Surrogate-model predictions

Pm-3m HoMg(110) on Fd-3m ZrW2(110)
functional: ML-r2SCAN+rVV10
work of separation: 3.41 J/m²

WB₂(0001) on HfB₁₂(111)
functional: ML-r2SCAN+rVV10
work of separation: 8.5 J/m²

Ni₃Si(100) on Zr₃GeO₈(001)
functional: ML-r2SCAN+rVV10
remark: this method failed a lab check: work of separation
work of separation: 1.97 J/m²

ZrPtGe(001) on MoSi₂(001)
functional: ML-r2SCAN+rVV10
work of separation: 3.27 J/m²

Ta₅B₆(010) on Nb₂Se₉(010)
functional: ML-r2SCAN+rVV10
remark: this method failed a lab check: work of separation
work of separation: 1.99 J/m²

LiTl(100) on CaAg(010)
functional: ML-r2SCAN+rVV10
work of separation: 1.21 J/m²

SrTl(100) on KO(111)
functional: ML-r2SCAN+rVV10
remark: this method failed a lab check: work of separation
work of separation: 0.49 J/m²

TiAl(001) on Ti₃B₄(001)
functional: ML-r2SCAN+rVV10
work of separation: 3.51 J/m²

Ca(001) in contact with MoN(101̄0) (δ-MoN structure)
functional: ML-r2SCAN+rVV10
remark: this method has passed no lab check, and failed one on pairs that react
work of separation: 2.24 J/m²

P6/mmm HfB2(0001) on R-3m PtCoO2(01-12)
functional: ML-r2SCAN+rVV10
work of separation: 4.62 J/m²

LiTa₃O₈(110) on Cs₂PbCl₆(110)
functional: ML-r2SCAN+rVV10
work of separation: 0.26 J/m²

Tc(0001) on RuGe(100)
functional: ML-r2SCAN+rVV10
remark: this method failed a lab check: work of separation
work of separation: 3.87 J/m²